{"formula": "LuPt₂B", "sg": "P6₂22", "xc": "ML-r²SCAN", "lowest plasma frequency [eV]": 1.31}